Wherever a method is named below, the value is a machine-learned estimate of what it would give, not a calculation or measurement. Some random noise has been added.

For the Fe(110)/CaO(001) interface after the addition of chromium at 0.20 monolayer coverage (remark: this method failed a lab check: a work of adhesion's change between two substrates), we find the ML-predicted r2SCAN+rVV10 interfacial work of separation (both surfaces relaxed, impurity retained by the one that binds it more strongly) to be about 1.5 J/m^2.
Within the ML-predicted HSE06 approximation, the binding energy (cost of moving the two defects far apart, all species neutral) for an added lithium atom on top of the layer as a nearest neighbour of one carbon atom adsorbed on the sheet in ML MoS2 takes the value about 2.40 eV.
We report the ML-predicted r2SCAN+rVV10 work of separation (relaxed separated slabs minus the joined interface, per unit area, with the impurity on its preferred side) for a film of Rh(111) on Si-terminated La2SiO5(010) with 4.8e14 oxygen atoms per square centimetre at the interface (remark: this method failed a lab check: a work of adhesion's change between two substrates) as about 1.3 J/m^2.
The ML-predicted HSE06 prediction for the total binding energy (fully separated minus clustered, neutral charge states throughout) of a single Zn2InV defect in diamond-cubic Ge (Fd-3m) is 3.0 eV.
Based on ML-predicted HSE06, the E$_{bind}$ (positive = bound) for neutral defects for Nb on Ti's site next to interstitial Ti in rutile TiO2 (P42/mnm) is estimated at -0.2 eV.
Estimated pair binding energy (energy released on pairing) for neutral pair from neutral constituents for an interstitial Ni atom adjacent to an interstitial Ta atom in zinc blende ZnS (F-43m) (ML-predicted HSE06): 1.82 eV.
Question: For a defect pair of the platinum interstitial and a selenium dopant on a silicon site (Ptᵢ–Se_Si) in zinc-blende SiGe (modeled as an ordered alloy), what is the binding energy (neutral pair from neutral constituents, energy released on pairing) in ML-predicted HSE06? Answer: 1.07 eV.
Note that the ML-predicted r2SCAN+rVV10 relaxed work of separation (impurity left on the energetically preferred surface) for the CoAl(110)/V-terminated VB2(0001) stack with an amount of chromium equivalent to 3/4 ML between the layers (remark: this method has passed no lab check, and failed one on pairs that react) is 5.0 J/m^2.
Result for the complex formed by As incorporated on the O sublattice and an interstitial Nb atom in quartz-type GeO₂, ML-predicted HSE06 level, binding energy for neutral defects (energy cost of separating the pair): about 2.9 eV.
Within ML-predicted HSE06, the attachment energy (one extra neutral interstitial joining a neutral cluster, positive if bound) for the defect in diamond-cubic Ge (Fd-3m) made by adding manganese at an interstitial site to a cluster of four Al substituted next to a vacancy comes to 2.29 eV.
For the E_bind (energy cost of separating the pair) for neutral pair from neutral constituents of a complex of a Mo interstitial and a W interstitial in 2H-aluminum nitride, ML-predicted HSE06 yields 2.63 eV.
For an interface holding fluorine at an areal density of 12.0 nm^-2 between CoAl(110) and rutile-type TiO2(101) (remark: not checked against measurements), the relaxed separation energy per unit area expected from ML-predicted r²SCAN is 0.74 J/m^2.
The ML-predicted HSE06 data give the binding energy of the complex (neutral defects, positive = bound) for the Ga_Ge–Alᵢ pair in diamond-cubic Ge (Fd3̄m, #227) as about 1.4 eV.
Question: For the Auᵢ–Se(O) complex in ordered Hf₀.₅Zr₀.₅O₂ (#7, an ordered alloy), what is the binding energy (positive if they attract) (between neutral defects) in ML-predicted HSE06? Answer: about 0.9 eV.
Density functional theory with ML-predicted r2SCAN+rVV10 puts the impurity-modified work of separation for Ir(111) on baddeleyite-type ZrO2(-111) with zirconium at a coverage of 0.43 ML between them (remark: this method failed a lab check: a work of adhesion's change between two substrates) at 2.43 J/m^2.
